Neural-network predictions for possibly hypothetical materials.

ML-DFT-r2SCAN run on Ba3Ga2Al3 (P63/mmc) finished: reflectivity (633 nm) = 52 %
ML-r2SCAN+rVV10 run on BaNiBi3 (Pmn21) finished: reflectivity (633 nm) = 55 %
ML-DFT-r2SCAN run on Ti2AuAl2 (P4/mbm) finished: reflectivity (633 nm) = 53 %
ML-DFT-r2SCAN run on YScRhZn (F-43m) finished: reflectivity (633 nm) = 40 %
ML-DFT-r2SCAN run on La2Pd3Ag (P4mm) finished: reflectivity (633 nm) = 45 %
ML-DFT-r2SCAN run on Zr2TaB6 (P6/mmm) finished: reflectivity (633 nm) = 50 %
ML-DFT-r2SCAN run on Sc4CAsS2 (P2/m) finished: reflectivity (633 nm) = 33 %
ML-DFT-r2SCAN run on Sc5O2N3 (R-3m) finished: reflectivity (633 nm) = 65 %
ML-DFT-r2SCAN run on NbCoAl (P-6m2) finished: reflectivity (633 nm) = 59 %
ML-DFT-r2SCAN run on Zr2NiAs2 (P63/mmc) finished: reflectivity (633 nm) = 51 %
ML-DFT-r2SCAN run on Zr4Al3 (P6/mmm) finished: reflectivity (633 nm) = 60 %
ML-DFT-r2SCAN run on ZnNi4Li (P-6m2) finished: reflectivity (633 nm) = 65 %
ML-DFT-r2SCAN run on ZrTiNb (Imma) finished: reflectivity (633 nm) = 60 %
ML-DFT-r2SCAN run on Ba2Ca11Zn3Ag3 (Pnma) finished: reflectivity (633 nm) = 70 %
ML-DFT-r2SCAN run on La3SeS2 (Immm) finished: reflectivity (633 nm) = 54 %
ML-DFT-r2SCAN run on La2AgSe4Al3 (P-4m2) finished: reflectivity (633 nm) = 40 %